Properties predicted by machine learning for known or invented materials:

formula & symmetry & case & theory & activation barrier for hopping [eV] \\
\hline
Ti2Sc2S7 & Fd-3m & Sc migration by the vacancy mechanism, charge: 3, path: the easiest & ML-HSE06 on a learned potential's paths & 1.07 \\
Ti3Be3V12O22 & Cmce & O migration by the vacancy mechanism, charge: -2, path: the easiest & ML-r2SCAN on a learned potential's paths & 1.44 \\
Gd2LuMg2Si3O11N & I-4 & Mg vacancy hopping, ion charge: 3, path: the easiest & ML-HSE06 on a learned potential's paths & 2.01 \\
BaCo4Ge12 & Im-3 & migration of the Ge interstitial, path: the easiest & ML-r2SCAN on a learned potential's paths & 0.49 \\
Tl2S3 & R-3c & S vacancy hopping, ion charge: -2, path: the easiest & ML-r2SCAN on a learned potential's paths & 0.60 \\
BaSc8Al7IrRh2 & P-4m2 & Sc vacancy hopping, path: the easiest & ML-r2SCAN on a learned potential's paths & 1.03 \\
Tm2Ge3Te6 & C2 & Ge vacancy hopping, ion charge: 1, path: the easiest & ML-HSE06 on a learned potential's paths & 1.13 \\
C12H12AlCl2N & P2_1 & Cl vacancy hopping, ion charge: -1, path: the easiest & ML-r2SCAN+rVV10 on a learned potential's paths & 1.03 \\
La2Fe3Ge5 & C2/m & Ge migration by the vacancy mechanism, path: the easiest & ML-r2SCAN on a learned potential's paths & 0.87 \\
Fe3O4 & I41/amd & O migration by the vacancy mechanism, charge: -2, path: the easiest & ML-r2SCAN+U on a learned potential's paths & 0.87 \\
Sr2Sn & Fm-3m & migration of the Sn interstitial, path: the easiest & ML-HSE06 on a learned potential's paths & 0.87 \\
HgF2 & I4_1/amd & migration of the F interstitial, ion charge: -1, path: the easiest & ML-r2SCAN on a learned potential's paths & 0.24 \\
BaWO4 & I4_1/a & Ba vacancy hopping, ion charge: 2, path: the easiest & ML-r2SCAN on a learned potential's paths & 1.54 \\
Ba5Sb4O15 & P-3m1 & Ba vacancy hopping, ion charge: 2, path: the easiest & ML-r2SCAN on a learned potential's paths & 1.72 \\
In5S6 & C2/m & migration of the S interstitial, path: the easiest & ML-r2SCAN+rVV10 on a learned potential's paths & 0.88 \\
Fe & Fm-3m & Fe migration by the interstitial mechanism, path: the easiest & ML-r2SCAN on a learned potential's paths & 0.16 \\
AgInSe2 & I-42d & Ag vacancy hopping, ion charge: 1, path: the easiest & ML-HSE06 on a learned potential's paths & 0.58 \\
Cu2MoO5 & C2/c & O vacancy hopping, ion charge: -2, path: the easiest & ML-r2SCAN on a learned potential's paths & 0.64 \\
MgGeO3 & R-3 & O migration by the vacancy mechanism, charge: -2, path: the easiest & ML-r2SCAN on a learned potential's paths & 1.19 \\
FeCoAs & P-62m & As vacancy hopping, path: the easiest & ML-r2SCAN+rVV10 on a learned potential's paths & 0.95 \\
cation-ordered wurtzite Zn3WN4 & - & Zn vacancy hopping, ion charge: 2, path: the easiest & ML-HSE06 on a learned potential's paths & 1.20 \\
Li4MgZn3As4 & R3m & Li migration by the interstitial mechanism, charge: 3, path: the easiest & ML-r2SCAN+rVV10 on a learned potential's paths & 0.46 \\
Gd3YO6 & Ia-3 & Gd vacancy hopping, ion charge: 3, path: the easiest & ML-HSE06 on a learned potential's paths & 2.41 \\
SrBi6V4O20 & P-1 & Bi vacancy hopping, ion charge: 2, path: the easiest & ML-r2SCAN on a learned potential's paths & 1.92 \\
In3O3(PO4) & R3m & In migration by the vacancy mechanism, charge: 3, path: the easiest & ML-HSE06 on a learned potential's paths & 1.19 \\
Cd3SeS4 & I-42m & Se vacancy hopping, ion charge: 2, path: the easiest & ML-r2SCAN on a learned potential's paths & 1.27 \\
ScGaN2 & Pmc21 & Sc migration by the vacancy mechanism, charge: 3, path: the easiest & ML-HSE06 on a learned potential's paths & 1.51 \\
ZrPdB & Pnma & migration of the Pd interstitial, path: the easiest & ML-r2SCAN on a learned potential's paths & 0.44 \\
Tl2CoAlS4 & I-42m & migration of the Tl interstitial, ion charge: 1, path: the easiest & ML-HSE06 on a learned potential's paths & 0.26 \\
SrSi4O9 & P-6c2 & Sr vacancy hopping, ion charge: 2, path: the easiest & ML-HSE06 on a learned potential's paths & 2.16 \\
CrSi2 & Fddd & Cr vacancy hopping, ion charge: 3, path: the easiest & ML-HSE06 on a learned potential's paths & 2.50 \\
Cu2CdGeSe2S2 & Fmm2 & migration of the S interstitial, path: the easiest & ML-HSE06 on a learned potential's paths & 0.55 \\